{"compound": "K2Li2PuSe4", "space_group": "C2/m", "method": "ML-r2SCAN+rVV10", "DOS effective mass m*_DOS (holes) [mₑ]": 2.93}
{"compound": "Al14O15", "space_group": "P-1", "method": "ML-r2SCAN+U", "maximum longitudinal phonon frequency at the Gamma point [cm⁻¹]": 877}
{"compound": "Ca6Zn2B2PdAu10", "space_group": "Fm-3m", "method": "ML-r2SCAN", "shear-wave speed c_s [km/s]": 1.43}
{"compound": "CH2BeO5", "space_group": "P2_1/c", "method": "ML-r2SCAN+rVV10", "energy spacing of the two uppermost valence bands [eV]": 0.002}